Rough figures, taken from calculations and perturbed at random.

When the Ti–vacancy pair moving on the Zn sublattice in zinc blende ZnTe (F-43m, No. 216, q=0) is treated with approximate r2SCAN meta-GGA, the highest solute-jump saddle-point energy Esp is about 0.6 eV.
The highest solute-jump saddle-point energy Esp that approximate HSE06 hybrid DFT assigns to the Ca–vacancy pair moving on the Al sublattice in wurtzite aluminum nitride (P6_3mc, No. 186, q=-4) (remark: The guest and the vacancy have formal charges of one sign, so they may repel, and be kept together only by the definition) is 0.44 eV.
With exchange and correlation described by approximate r2SCAN meta-GGA, the highest solute-jump saddle-point energy Esp for O migration by the vacancy mechanism in MoS2 (P63/mmc, bulk 2H, on S's site, paired with a vacancy of S, charge 0) (remark: At the highest saddle the closed shell isn't the lowest electronic state; If the spin changes on the way, to 2 unpaired electrons, the barrier in r2SCAN could be as low as 2.74 eV; If the spin changes on the way, to 2 unpaired electrons, the barrier in HSE06 could be as low as 2.54 eV) is about 3.01 eV.
Approximate HSE06 hybrid DFT puts the highest solute-jump saddle-point energy Esp for the P–vacancy pair moving on the N sublattice in hexagonal boron nitride (P6_3/mmc, No. 194, q=+1) at 4.85 eV.
In the approximate r2SCAN meta-GGA description of the Mg–vacancy pair moving on the In sublattice in bixbyite indium oxide (Ia-3, No. 206, q=-4) (remark: The guest and the vacancy have formal charges of one sign, so they may repel, and be kept together only by the definition), the highest solute-jump saddle-point energy Esp is 1.79 eV.
Estimated highest solute-jump saddle-point energy Esp for the Be–vacancy pair moving on the Mg sublattice in rock salt magnesium oxide (Fm-3m, No. 225, q=-2) (approximate HSE06 hybrid DFT): 0.48 eV.
For the Hf–vacancy pair moving on the Al sublattice in zinc blende aluminum arsenide (F-43m, No. 216, q=-2), the approximate r2SCAN meta-GGA highest solute-jump saddle-point energy Esp is about 0.45 eV.
The approximate r2SCAN meta-GGA data give the highest solute-jump saddle-point energy Esp for the As–vacancy pair moving on the N sublattice in wurtzite gallium nitride (P6_3mc, No. 186, q=+1) as 2.9 eV.
The approximate HSE06 hybrid DFT data give the highest solute-jump saddle-point energy Esp for the Si–vacancy pair moving on the Y sublattice in bixbyite yttrium oxide (Ia-3, No. 206, q=-2) as about 2.2 eV.
